Estimates, from a fitted model

compound | ML-estimated volume per atom [Å³ per atom]
Ni2NBr3S12O5 | 22.4
KNi2Ag | 21.9
Rb2HgBr2N2O12 | 16.10
ZrRu3B2 | 12.30
Li2Ta4O11 | 11.37
Ag0.92Cu0.08AlO2 | 11.20
TeOF4 | 15.29
Ba0.24Sr2.76LuB3O9 | 12.83